Estimates, from a fitted model

compound | ML-estimated bandgap [eV]
Ta₀.₇Hf₀.₅N₀.₃O₁.₅, 1.40
PSnInSe, 0.65
YMgGaSe₄, 2.28
Pr₃Si₂O₀.₀₃S₇.₉₇I, 2.90
Ca2ZnS2Cl2 (I4/mmm), 3.55
Mg₂Ga₄P₂Se₁₃, 2.53
BaCeTlS₃, 2.12
TlHSe, 1.56
PbSbS₂Cl, 1.78
In2FeS3.7Se0.3, 1.36
LiSi2AgHg3S8, 2.40
BaBiGeS₄, 2.09
Rb₂GeTe₃, 1.20
Gd₀.₂Pr₁.₈O₃, 4.44
Sn₀.₄Pb₀.₆Se, 0.10
Na₀.₉₆Ag₀.₀₄AlPO₄F, 7.21
Cu₂.₁Zn₁.₀₂Ge₀.₇₇Si₀.₁₈Sn₀.₀₂Se₄, 1.45
RbB(SO3)2, 6.25
Li₉Tb₃ErSb₇, 0.50
Sr₀.₆Ba₂.₄SiI₂, 0.90
Y₅C₃N, 0.80
In₂CuNa₀.₂Ag₀.₈Se₄ (I-42d, no. 122), 1.09
Sr₅CaSe₅.₈₈O₀.₁₂, 3.61
AgCeSeO (P4/nmm, no. 129), 1.68
Pb₀.₉₆Cd₀.₀₄I₂, 2.48
MgTiTe₃O₉, 3.59
CsNa₂P, 1.03
Yb6C8O49, 3.42
KSb₀.₈₅Mo₀.₁₅S₂O₈, 2.89
AlSc3O6, 6.21
NiAgPO₄, 3.82
As₀.₇₁P₀.₂₉ (Cmce, no. 64), 0.12